According to ML-r2SCAN meta-GGA, SrZrTeO6 (#149) (at T = 300 K) has a monoisotopic lattice thermal conductivity of 5 W/mK. According to ML-r2SCAN+rVV10, Fr5AuI4 (I4/m) has a hole effective mass of 3.0 m₀. At the ML-r2SCAN with hybrid band edges level, a-Nb0.9Ti0.1O2.45 on a single-layer MoSe2 substrate (remark: a learned potential made the glass; this method failed a lab check) shows a conduction band offset (Nb0.9Ti0.1O2.45 relative to MoSe2) of -0.1 eV. At the ML-r2SCAN with HSE06's shift level, amorphous N oxynitride with 75% N (remark: a learned potential made the glass; this method failed a lab check) shows a predicted optical band gap E_g from the Tauc plot of 4.1 eV. According to ML-r2SCAN+rVV10, the Ti (0001)/single-layer BiOCl junction has an unrelaxed W_sep of 5.4 J/m2. At the ML-r2SCAN meta-GGA level, Nb6TeAs2Au2Se (Pmm2) shows a predicted band gap E_g of 0.0 eV. At the ML-HSE06 + SOC level, Al0.125Ga0.875As0.375Sb0.625/Ge on GaSb(001) (remark: this method failed a lab check) shows a VBO (Al0.125Ga0.875As0.375Sb0.625 relative to Ge) of -0.3 eV. At the ML-HSE06 + SOC level, the AlP0.5625As0.4375–In0.375Ga0.625As0.5625P0.4375 heterointerface on In0.5Al0.5P(001) (remark: this method failed a lab check) shows a VBO (AlAs0.4375P0.5625 relative to In0.375Ga0.625As0.5625P0.4375) of -0.6 eV. At the ML model of a dielectric-dependent hybrid + SOC level, β-Ga2O3/β-Al1.5Ga0.5O3 on β-Ga2O3(001) (remark: this method failed a lab check) shows a VBO (β-Ga2O3 relative to β-Al1.5Ga0.5O3) of 0.3 eV. According to ML-r2SCAN meta-GGA, a-Al35.8Ti3.5O60.7 (remark: a learned potential made the glass) has a low-frequency dielectric constant of 10. At the ML-HSE06 hybrid DFT level, ScCoMo7O24 (Pnma) shows a high-frequency dielectric constant of 3.8. At the ML-r2SCAN meta-GGA level, Mn6VCo2Ge14 (#229) (remark: without LO-TO splitting) shows a highest-frequency Γ mode without LO–TO splitting of 300 cm^-1.